Machine-learning estimates, not calculations

P63/mmc C(0001) on I4/mmm NbGa3(001) by ML-r2SCAN+rVV10 => work of separation 0.3 J/m²
Pm-3m HoRh (111) grown on Pm-3m FeRh (111) by ML-r2SCAN+rVV10 => work of separation 3.9 J/m²